Estimates for ideal, clean interfaces

At the surrogate r2SCAN+rVV10 level, tetragonal ScPO4(100) deposited on hexagonal Al5C3N(0001) shows a work of separation of 0.94 J/m².